## Al1 F3(01-12) in R-3c
ML-r2SCAN+rVV10 results
ionization potential (IP): 10.09 eV

## Ag2 Hf6 Rh9 Zn1 in P4/mmm
ML-r2SCAN results
E_form: -0.82 eV per atom

## O7 P2 Pd1 Ra1 in Pnma
ML-HSE06 results
predicted energy band gap: 2.94 eV

## Br4 Hg1 Rb2(001) in P2_1/m, from the bulk band edges
ML-HSE06 results
ionization potential (IP): 6.33 eV

## O11 Se2 V2 in C2/c, Si_{V}
ML-DD-RSH-CAM results
remark: further charges may be stable
acceptor ionization energy (0/-1): 4.36 eV

## Co1 Mg2 O6 W1 in Fm-3m
ML-r2SCAN results
predicted energy band gap: 0.95 eV

## Br4 Cl2 Na1 Rb3 Ru1(100) in P2_1
ML-r2SCAN+rVV10 results
ionization potential (IP): 4.13 eV

## LaxY1−xScO3 (x = 0.5)/LaAlxSc1−xO3 (x = 0.75) interface grown on AgTaO3(001)
an ML model of a dielectric-dependent hybrid with spin–orbit coupling results
remark: this method failed a lab check
barrier height for holes going from the first layer to the second layer: -0.01 eV

## YRh2 (110) (Fd-3m) on an InVO4 (011) (Cmcm) substrate
ML-r2SCAN+rVV10 with HSE06 band edges results
remark: this method failed a lab check
Ec − EF at the interface: 0.87 eV

## AlSb (001)–RuO2 interface
ML-r2SCAN results
specific interface energy γi: -4.74 J/m²

## Ir7 Mg2(2-1-12) in P-31m
ML-PBEsol results
surface formation energy: 2.22 J/m²

## HLa2NbO6 in C2/m
ML-HSE06 results
remark: without LO-TO splitting
highest Γ-point phonon frequency: 2915 cm⁻¹

## MnNdO3 in P-1
ML-HSE06 results
high-frequency dielectric constant ε∞: 5.07

## BaNb4O6 (001) (P4/mmm) deposited on RbO (011) (Immm), fit 2
ML-r2SCAN+rVV10 results
remark: this method failed a lab check
W_sep: 0.55 J/m²

## a-Se-As-Ge (28 at.% As and 6 at.% Ge, balance Se)
ML-r2SCAN+rVV10 results
remark: a learned potential made the glass
formation energy per atom: -0.06 eV per atom

## As1 Cr1 Mg1 Mn2 O12 P2 in P3
ML-HSE06 results
predicted energy band gap: 3.79 eV